Estimated by a model fitted to DFT

We ran ML-estimated r2SCAN+rVV10 on an In (001)/Hf2S (10-12) stack and found that its work of separation is 2.62 J/m².

We ran ML-estimated r2SCAN+rVV10 on a LaMg3 (110)/Rh (100) stack and found that its work of separation is 4.06 J/m².

When a Ni (111)/cubic BN (110) stack is calculated with ML-estimated r2SCAN+rVV10 (remark: this method failed a lab check: work of separation), the work of separation is 1.98 J/m².

We ran ML-estimated r2SCAN+rVV10 on a SiS2 (110)/cubic ZnS (110) stack and found that its work of separation is 0.17 J/m².

When a CoSi (111)/ScCl3 (0001) stack is calculated with ML-estimated r2SCAN+rVV10 (remark: this method failed a lab check: work of separation), the work of separation is 0.89 J/m².

We ran ML-estimated r2SCAN+rVV10 on a LaRh (001)/Ta2B (001) stack and found that its work of separation is 3.06 J/m².

We ran ML-estimated r2SCAN+rVV10 on I4/mcm Zr2Si(001) on Pnnm CaBr2(010) (remark: this method failed a lab check: work of separation) and found that its work of separation is 0.76 J/m².

We ran ML-estimated r2SCAN+rVV10 on P21/m MoTe2(001) on I41/amd ScVO4(100) (remark: this method failed a lab check: work of separation) and found that its work of separation is 0.37 J/m².

When a Ta2C (01-11)/Hf5Te4 (110) stack is calculated with ML-estimated r2SCAN+rVV10, the work of separation is 1.96 J/m².

We ran ML-estimated r2SCAN+rVV10 on a Co2Si (100)/RuIn3 (001) stack (remark: this method failed a lab check: work of separation) and found that its work of separation is 2.95 J/m².

We ran ML-estimated r2SCAN+rVV10 on a ThRh3 (111)/ThN (111) stack and found that its work of separation is 3.9 J/m².

We ran ML-estimated r2SCAN+rVV10 on Hf (0001) deposited on ZrC (001) (rock salt structure) (remark: this method has passed no lab check, and failed one on pairs that react) and found that its work of separation is 3.16 J/m².

We ran ML-estimated r2SCAN+rVV10 on a RuO2 (101)/tetragonal YSi2 (001) stack and found that its work of separation is 3.54 J/m².

When Cmcm YSi(001) on Fm-3m Mg2Sn(111) is calculated with ML-estimated r2SCAN+rVV10 (remark: this method failed a lab check: work of separation), the work of separation is 1.29 J/m².

We ran ML-estimated r2SCAN+rVV10 on a PtSi (101)/HfH2 (101) stack and found that its work of separation is 2.68 J/m².

When Pmmn Cu3Ge(100) on Fm-3m Ir(111) is calculated with ML-estimated r2SCAN+rVV10, the work of separation is 4.5 J/m².

When a MgB4 (100)/GaSb (111)B stack is calculated with ML-estimated r2SCAN+rVV10, the work of separation is 1.14 J/m².

When a LaInO3 (100)/Ba3V2O8 (01-12) stack is calculated with ML-estimated r2SCAN+rVV10, the work of separation is 1.19 J/m².

When a Mo3Ga (111)/V (110) stack is calculated with ML-estimated r2SCAN+rVV10, the work of separation is 4.92 J/m².

We ran ML-estimated r2SCAN+rVV10 on a HoS (100)/Ti2GaN (0001) stack and found that its work of separation is 2.35 J/m².

When a Pr2O2Se (0001)/GaAs (111)A stack is calculated with ML-estimated r2SCAN+rVV10, the work of separation is 1.27 J/m².

We ran ML-estimated r2SCAN+rVV10 on a Ru2Si (010)/ErNiSb (110) stack (remark: this method failed a lab check: work of separation) and found that its work of separation is 3.19 J/m².

When a Cu3Al (100)/InI (001) stack is calculated with ML-estimated r2SCAN+rVV10 (remark: this method failed a lab check: work of separation), the work of separation is 0.75 J/m².

When a LaSn3 (100)/cubic ZnS (100) stack is calculated with ML-estimated r2SCAN+rVV10 (remark: this method failed a lab check: work of separation), the work of separation is 1.18 J/m².